# A fitted model's guesses for possibly hypothetical materials (not calculations)

With ML-r2SCAN meta-GGA, we obtain for Ga5MgSi [P4/mmm] a B/G ratio of 4.35.